Predictions of a model fitted to DFT for real and hypothetical materials (not calculations):

Task: estimate the ML-r2SCAN result for tetragonal SnAg₂₀Zn₉F₅₀ in P4/mcc, #124.
Answer: heat of formation -1.8 eV per atom

Task: estimate the ML-r2SCAN result for the HfNi₂Ga/InP(001) metal-semiconductor junction.
Answer: interface energy 0.2 J/m²

Task: estimate the ML-HSE06+SOC result for the junction between Cd₀.₁₈₇₅Mg₀.₈₁₂₅S and Al₀.₆₈₇₅Ga₀.₃₁₂₅P, coherently strained to (001)-oriented GaAs (remark: this method failed a lab check).
Answer: ΔEv (Cd₀.₁₈₇₅Mg₀.₈₁₂₅S relative to Al₀.₆₈₇₅Ga₀.₃₁₂₅P) -1.7 eV

Task: estimate the ML-r2SCAN+rVV10 result for the neutral Se vacancy in monoclinic HfTlRbSe₃ in P2₁/m, #11 (Se-rich).
Answer: formation energy E_f 3.3 eV

Task: estimate the ML-RPBE result for rhombohedral ZnGa₃Li(11-23) surface in R3m, #160.
Answer: Cl adsorption energy (RPBE) -1.2 eV

Q: What does ML-r2SCAN+U give for triclinic V₃NbMn₃Ce₂O₁₈ in P-1, #2?
A: The bulk elastic modulus is 103 GPa.

Task: estimate the ML-PBEsol result for monoclinic Cu₂SrAs₂(010) surface in C2/m, #12.
Answer: workfunction 3.8 eV

Q: What does ML-r2SCAN+rVV10 give for triclinic C₁₀H₁₀O₄S₂ in P-1, #2?
A: The hole eff. mass is 4 mₑ.

Q: What does ML-r2SCAN+rVV10 give for the Re(0001)/PtSi(111) interface (remark: this method failed a lab check)?
A: The work of separation W_sep is 3.8 J/m².

Task: estimate the ML-r2SCAN on a learned potential's paths result for O vacancy (V_O) diffusion in monoclinic lanthanum sesquioxide (La₂O₃) in P2₁/c, #14 (ion charge: -2, path: the easiest).
Answer: activation energy for migration 0.5 eV

Q: What does ML-r2SCAN+U give for rhombohedral WMoB₂O₆ in R-3, #148?
A: The hole eff. mass is 4 mₑ.

Task: estimate the ML-r2SCAN with HSE06 band edges result for the V₃Ir/diamond(001) metal-semiconductor junction (remark: this method failed a lab check).
Answer: Schottky barrier Φn 3.9 eV

Q: What does ML-DD-r2SCANH with spin-orbit coupling give for CdBe2Se3 in R32?
A: The estimated bandgap is 3.3 eV.

Task: estimate the ML-HSE06 result for rhombohedral Pt₃Cd₂O₈(0001) surface in R-3m, #166 (from the bulk band edges).
Answer: ionization potential 5.6 eV

Q: What does ML-r2SCAN give for hexagonal GaPt₂Ge₂(10-10) surface in P6₃/mmc, #194?
A: The workfunction is 4.5 eV.

Task: estimate the ML-r2SCAN result for hexagonal GaLi₅S₄ in P6₃, #173 (remark: without LO-TO splitting).
Answer: maximum zone-center phonon frequency (no LO-TO splitting) 450 cm^-1